Estimated by a model fitted to DFT

ZrN(100)/NbIr(101) by estimated r2SCAN+rVV10 -> work per unit area to separate the interface into two free surfaces 2.88 J m⁻²
Pnma YScO3(100) on F-43m ZnS(100) by estimated r2SCAN+rVV10 -> work per unit area to separate the interface into two free surfaces 0.95 J m⁻²
Ir(100)/Ti3SiC2(0001) by estimated r2SCAN+rVV10 -> work per unit area to separate the interface into two free surfaces 6.89 J m⁻²
PtCoO2(0001)/PdCoO2(01-15) by estimated r2SCAN+rVV10 -> work per unit area to separate the interface into two free surfaces 3.59 J m⁻²
P6/mmm ThNi2(0001) on P42/mnm MoO2(001) by estimated r2SCAN+rVV10 -> work per unit area to separate the interface into two free surfaces 2.7 J m⁻²
ThGe(100)/Y3Ge5(001) by estimated r2SCAN+rVV10 -> work per unit area to separate the interface into two free surfaces 1.54 J m⁻²
LuMg(110)/K2S(111) by estimated r2SCAN+rVV10 (remark: this method failed a lab check: work of separation) -> work per unit area to separate the interface into two free surfaces 0.43 J m⁻²
hexagonal MoTe2(0001)/OsAl2(101) by estimated r2SCAN+rVV10 -> work per unit area to separate the interface into two free surfaces 0.68 J m⁻²
Nb6C5(11-1)/Ti(10-10) by estimated r2SCAN+rVV10 -> work per unit area to separate the interface into two free surfaces 5.31 J m⁻²
P4/mmm SrNb4O6(001) on Cmcm Y3Ge4(001) by estimated r2SCAN+rVV10 -> work per unit area to separate the interface into two free surfaces 1.38 J m⁻²
P63/mmc Ti2AlC(0001) on Pbca ZnSb(010) by estimated r2SCAN+rVV10 (remark: this method failed a lab check: work of separation) -> work per unit area to separate the interface into two free surfaces 2.95 J m⁻²
P4/mmm MnPt(001) on I4/mcm Ta2B(001) by estimated r2SCAN+rVV10 -> work per unit area to separate the interface into two free surfaces 4.86 J m⁻²
Pm-3m YAg(100) on Fm-3m CaTe(100) by estimated r2SCAN+rVV10 (remark: this method failed a lab check: work of separation) -> work per unit area to separate the interface into two free surfaces 1 J m⁻²
HfSi(110)/FePd(001) by estimated r2SCAN+rVV10 -> work per unit area to separate the interface into two free surfaces 4.25 J m⁻²
P63/mmc C(0001) on C2/m Nb6C5(11-1) by estimated r2SCAN+rVV10 -> work per unit area to separate the interface into two free surfaces 1.22 J m⁻²
V3B4(001)/Ba3MgNb2O9(10-12) by estimated r2SCAN+rVV10 (remark: this method failed a lab check: work of separation) -> work per unit area to separate the interface into two free surfaces 1.72 J m⁻²